Values estimated by a neural network for possibly hypothetical materials (not calculations)

ML-DFT-r2SCAN predicts that B2CoFe4Hf2In (P4/mbm) has a ferromagnetic stabilization energy relative to the lowest competing magnetic order of -33 meV per magnetic atom.
ML-DFT-r2SCAN predicts that yttrium gold indium germanide (Y2Au4InGe3) (P-4m2) has a width of the photon-energy range with hyperbolic dispersion of 0.000 eV.